# ML estimates for possibly hypothetical materials (not simulated directly)

orthorhombic intermetallic Ho6Zn5Sn (Iba2, No. 45) by ML-DFT-r2SCAN -> formation energy from the elements -0.4 eV atom⁻¹
Nb(110)/ML SnO junction by ML-r2SCAN+rVV10 -> work of separation without relaxation 1.6 J m⁻²
ZnPdF6(01-12) (R-3) on top of Cu3TaS4(110) (P-43m) by ML-r2SCAN+rVV10 (remark: this method failed a lab check) -> work of separation W_sep 0.8 J m⁻²
CaF2(110) (Fm-3m) deposited on CdS(110) (F-43m) by ML-r2SCAN+rVV10 with HSE06 band edges -> valence band discontinuity ΔEv (positive if higher in CaF2) -3.6 eV
monoclinic intermetallic Co4Ni4Ir (Pm, No. 6), (010) slab by an ML model of the study of adsorption in HSE06 (starting from r2SCAN's structures) -> E_ads of CO (HSE06) -1.9 eV
NiP3 on ZnS(001) by ML-DFT-r2SCAN -> interfacial energy γ 1.1 J m⁻²
amorphous Ga0.7Ta0.3O1.8 on GaSb by ML-r2SCAN with hybrid band edges (remark: a learned potential made the glass; this method failed a lab check) -> conduction band offset (Ga0.7Ta0.3O1.8 minus GaSb) 1.1 eV
amorphous Nb-Hf-Ni-W (22 at.% Hf, 9 at.% Ni and 9 at.% W, balance Nb) by ML-DFT-r2SCAN (remark: a learned potential made the glass) -> material density 10.6 g/cm^3